ML-r²SCAN with HSE06 band edges gives the point defect Ag(As) in As₂Mg (space group I4₁22) (remark: further charges may be stable) a transition level above valence band (+1/0) of 0.48 eV.

ML-HSE06 predicts that the point defect V(Y) in Al₄N₅Y (space group P6₃mc) (remark: further charges may be stable) has a transition level above valence band (+1/0) of 1.11 eV.